SnCu$_{5}$Ga(011) surface (No. 62) by an ML model of the study of adsorption in HSE06 (starting from r2SCAN's structures) => HCOO adsorption energy (HSE06) -1.34 eV
Nb$_{2}$Se(001) surface (No. 12) by ML-RPBE => DFT (RPBE) adsorption energy for N* -0.02 eV